Task: estimate the ML-r2SCAN on a learned potential's paths result for Ra vacancy (V_{Ra}) diffusion in RaSi2O2N2 (Pbcn) (ion charge: 2, path: the easiest).
Answer: migration energy 0.84 eV

Task: estimate the ML-r2SCAN+rVV10 on a learned potential's paths result for interstitial In diffusion in In2SbN (P-4m2) (path: the easiest).
Answer: migration energy 0.62 eV

Q: What does ML-r2SCAN on a learned potential's paths give for Cl migration by the vacancy mechanism in Tb5O4(SO3)2Cl3 (C2/m) (charge: -1, path: the easiest)?
A: The migration energy is 0.81 eV.

Q: What does ML-r2SCAN+rVV10 on a learned potential's paths give for Te vacancy (V_{Te}) diffusion in NSb3Te6 (R-3m) (ion charge: -2, path: the easiest)?
A: The migration energy is 0.82 eV.

Task: estimate the ML-r2SCAN+rVV10 on a learned potential's paths result for Zn vacancy (V_{Zn}) diffusion in Be2Zn3SeS4 (Immm) (ion charge: 2, path: the easiest).
Answer: migration energy 0.86 eV

Q: What does ML-HSE06 on a learned potential's paths give for interstitial Te diffusion in BiSm3Te6 (R-3m) (path: the easiest)?
A: The migration energy is 0.53 eV.

Task: estimate the ML-r2SCAN on a learned potential's paths result for Fe migration by the vacancy mechanism in Fe2MnGe (F-43m) (path: the easiest).
Answer: migration energy 0.70 eV

Q: What does ML-r2SCAN on a learned potential's paths give for Si vacancy (V_{Si}) diffusion in CaFeSi (Cmme) (path: the easiest)?
A: The migration energy is 1.79 eV.